{"formula": "AuCa₉", "sg": "I-4, tetragonal", "case": "(123) slab", "xc": "ML-r2SCAN", "workfunction [eV]": 2.89}
{"formula": "amorphous aluminum magnesium oxide (Mg/(Al+Mg) = 0.29)", "xc": "ML-r2SCAN", "remark": "a learned potential made the glass", "estimated electronic band gap taking tail states into account [eV]": 3.84}
{"formula": "Na₃CuH₄", "sg": "Pmn2₁, orthorhombic", "xc": "ML-r2SCAN", "electron band mass [m_e]": 0.59}
{"formula": "AgPtAsS₂", "sg": "Cmc2₁, orthorhombic", "xc": "ML-r2SCAN", "electronic dielectric constant": 16.0}
{"formula": "amorphous tin indium zirconium oxide (In/(Sn+In+Zr) = 0.17, Zr/(Sn+In+Zr) = 0.11)", "xc": "ML-r2SCAN with HSE06's shift", "remark": "a learned potential made the glass; this method failed a lab check", "estimated optical band gap (Tauc) [eV]": 2.57}
{"formula": "FeCoAl₂", "sg": "P4/mmm, tetragonal", "case": "(211) slab", "xc": "ML-r2SCAN", "workfunction [eV]": 4.34}
{"formula": "TaSi₂(10-10) (P6₄22)/MnTiS₃(0001) (R-3)", "xc": "ML-r2SCAN+rVV10 with HSE06 band edges", "remark": "this method failed a lab check", "Schottky barrier Φn [eV]": 0.29}
{"formula": "PdSe₂ monolayer on a graphite electrode", "xc": "ML-r2SCAN+rVV10 with HSE06 band edges", "remark": "this method failed a lab check", "Schottky barrier Φn [eV]": 0.99}